Estimates, from a fitted model

# ML-estimated melting point T_m [K]; ML-estimated thermal conductivity [W/(m K)]
Ni-Mo compound Ni2Mo: 1700 40.9
V-Rh compound VRh5: 1900 44.7
Fe1.7Cr0.3O3 (iron chromium oxide): 1700 7.6
NaSeCP: 620 2.18
Cd3In2Ga4S12 (cadmium indium gallium sulfide): 1300 1.86
Cs3PrI6 (cesium praseodymium iodide): 950 0.410
Na3BiSe3: 970 0.67
H8PbO6: 560 2.06